| Compound | Space group | Functional | Result |
|---|---|---|---|
| RbAg3S2 | P-1 | ML-r2SCAN | clamped-ion permittivity ε∞ computed with the r2SCAN functional 6.35 |
| La9Np2RhO24 | Cmcm, No. 63 | ML-HSE06 | electronic dielectric constant 4.66 |
| SrSnHfO5 | C2/c, No. 15 | ML-r²SCANh | electronic dielectric constant 3.49 |
| Mg4TeSe3 | I-42m | ML-r2SCAN | clamped-ion permittivity ε∞ computed with the r2SCAN functional 4.47 |
| Ni3Pt3Rh4Cr2O18 | P3 | ML-HSE06, on the structure from r²SCAN+U | electronic dielectric constant 7.13 |
| Ag3CuS2 | I4_1/a, No. 88 | ML-r2SCAN | electronic dielectric constant 8.7 |
| Cd2SiTe4 | I-42m, No. 121 | ML-HSE06 | electronic dielectric constant 7.31 |
| KAgTa2Si4O14 | P2_1, No. 4 | ML-r2SCAN | clamped-ion permittivity ε∞ computed with the r2SCAN functional 3.10 |